Output of a DFT surrogate for materials that may not exist (not calculations)

Calculations on the (001) surface plane of Ba₂CrPaS₆ (P2₁/c) with ML-DFT (r2SCAN) yield a surface energy σ of 0.60 J/m2.
Calculations on the vanadium(110)–Ca-terminated calcium stannate (010) (orthorhombic perovskite structure) interface with ML-r²SCAN+rVV10 with HSE06 band edges yield a φ_Bn of -0.06 eV.
Calculations on ordered Zr₀.₀₆₂₅Ti₀.₉₃₇₅S₂ (R3̄m) (temp. 300 K) with ML-DFT (r2SCAN) yield an isotope-pure lattice thermal conductivity (LTC) of 3.10 W/m-K.
Calculations on the (110) surface plane of K₂YAcTe₄ (P1̄) (from the bulk band edges) with ML-r²SCAN+rVV10 yield an ionization potential of 4.55 eV.
With ML-DFT (r2SCAN), we obtain for BeAs2N4 (R-3) (at 300 K) an isotope-pure lattice thermal conductivity (LTC) of 43 W/m-K.
With ML-DFT (r2SCAN), we obtain for the (001) surface plane of HfGa₂Cu₃Au (Pm) a workfunction of 4.61 eV.
Calculations on Ho₅Cu₂S₆ (Cm) with ML-DFT (r2SCAN) yield a bulk modulus B of 89 GPa.
With ML-r²SCAN with HSE06's shift, we obtain for melt-quenched amorphous Si₀.₇₁P₀.₂₄Mg₀.₀₅O₂.₀₇ (remark: a learned potential made the glass; this method failed a lab check) an estimated Tauc gap of 7.63 eV.
Calculations on Ce₂MnO₄ (Fd3̄m) with ML-r²SCAN+U yield a bulk modulus B of 118 GPa.
With ML-HSE06 with spin–orbit coupling, we obtain for the Ge₀.₈₁₂₅Si₀.₁₈₇₅/Ge₀.₅₉₃₇₅Si₀.₄₀₆₂₅ heterojunction on a (001) Si substrate (remark: this method failed a lab check) a ΔE_c (Si₀.₄₀₆₂₅Ge₀.₅₉₃₇₅ relative to Si₀.₁₈₇₅Ge₀.₈₁₂₅) of -0.09 eV.
Calculations on germanium(111) contacted by titanium silicon carbide with ML-DFT (r2SCAN) yield an interfacial energy per unit area (γ_int) of -0.71 J/m2.
With ML-DFT (r2SCAN), we obtain for a-B₁₉C₇Fe₃₆Pt₃₈ (remark: a learned potential made the glass) an energy of formation ΔE_f of -0.09 eV/atom.
With ML-hybrid DFT (HSE06), we obtain for the (001) surface plane of copper(II) gallate (CuGa₂O₄) (Imma) (from the bulk band edges) an ionization potential of 9.02 eV.
Calculations on the (100) surface plane of Si₂NaN₃ (Imm2) (from the bulk band edges) with ML-hybrid DFT (HSE06) yield an ionization potential of 6.28 eV.
Calculations on aluminum antimonide (001) contacted by tungsten carbide with ML-DFT (r2SCAN) yield an interfacial energy per unit area (γ_int) of 2.52 J/m2.
Calculations on a neutral La vacancy in SrLaPt (F-43m) (La-rich) with ML-DFT (r2SCAN) yield a formation enthalpy of 1.10 eV.